Formula & Space group & Method & ρ(300 K) [μΩ·cm] \\
\hline
BaSrTi4Si4 & I4/mmm & ML-PBEsol & 69 \\
Ag1 Ca2 Ge2 & C2/m & ML-r²SCAN & 34.0 \\
RuB$_{2}$ (ruthenium diboride) & R-3m & ML-r²SCAN & 24.2 \\
CdRuS3 & R-3c & ML-PBEsol & 106 \\
ordered Hf$_{0.5}$Ti$_{1.5}$Ga & Pmc2$_{1}$ & ML-PBEsol & 113 \\
Ti3Co2Sn3 & P-62m & ML-r²SCAN & 53 \\
Ce2 Cu1 Pd1 & P2$_{1}$/m & ML-r²SCAN & 46.1 \\
LaMg4Pt2 & P42/mnm & ML-PBEsol + spin-orbit coupling & 28.2 \\